Estimated by a model fitted to DFT

Crystal  Theory  Work of separation [J/m²]
Chevrel-phase Mo3Te4(11-20)/cubic Nb3Al2C(110) interface  surrogate r2SCAN+rVV10  1.81
hexagonal CuAlO2(10-10)/orthorhombic SrHfO3(010) interface  surrogate r2SCAN+rVV10  1.12